Surrogate-model predictions

Calculations on CuAu(101) on PtCoO2(11−20) (delafossite structure) with ML-estimated r2SCAN+rVV10 (remark: this method has passed no lab check, and failed one on pairs that react) yield a work of separation of 1.95 J/m2.
Calculations on CrB4 (100) [Pnnm] on a PtGe2 (110) [Pnnm] substrate with ML-estimated r2SCAN+rVV10 yield a work of separation of 3.12 J/m2.
With ML-estimated r2SCAN+rVV10, we obtain for Fm-3m RbBr(100) on Pm-3m Ca3PN(100) a work of separation of 0.42 J/m2.
Calculations on Ca4As2O (103) [I4/mmm] on a HgCdTe2 (100) [P-4m2] [zincblende (110)] substrate with ML-estimated r2SCAN+rVV10 yield a work of separation of 1.03 J/m2.
Calculations on Ni3Ge (111) [Pm-3m] on a Na (111) [Im-3m] substrate with ML-estimated r2SCAN+rVV10 yield a work of separation of 1.42 J/m2.
With ML-estimated r2SCAN+rVV10, we obtain for YCu5 (11-21) [P6/mmm] on a BaAgSb (0001) [P63/mmc] substrate (remark: this method failed a lab check: work of separation) a work of separation of 0.94 J/m2.
Calculations on Pt6Si5 (001) [P21/m] on a Ca (111) [Fm-3m] substrate with ML-estimated r2SCAN+rVV10 yield a work of separation of 2.9 J/m2.
Calculations on TiC (100) [Fm-3m] on a MnAs (10-11) [P63/mmc] substrate with ML-estimated r2SCAN+rVV10 yield a work of separation of 1.78 J/m2.
With ML-estimated r2SCAN+rVV10, we obtain for Ca3SiO (001) [Pnma] on a CaTiO3 (001) [Pnma] substrate a work of separation of 1 J/m2.
Calculations on YCo5 (0001) [P6/mmm] on a GaS (0001) [P63/mmc] substrate with ML-estimated r2SCAN+rVV10 (remark: this method failed a lab check: work of separation) yield a work of separation of 1.13 J/m2.
With ML-estimated r2SCAN+rVV10, we obtain for Im-3m Cr(100) on I-42m Cu2CdGeTe4(110) (remark: this method failed a lab check: work of separation) a work of separation of 1.93 J/m2.
With ML-estimated r2SCAN+rVV10, we obtain for ZrTe5 (010) [Cmcm] on an AgCd2GaS4 (010) [Pmn21] substrate (remark: this method failed a lab check: work of separation) a work of separation of 0.29 J/m2.